So the ML-estimated lattice parameter c of Ti5Sb2Pt [I4/mcm] is 4.47 angstroms.
So the ML-estimated lattice parameter c of Br3CsTb [P6_3/mmc, #194] is 15.7 angstroms.
So the ML-estimated lattice parameter c of NaHg2Te3 [P-3m1] is 8.4 angstroms.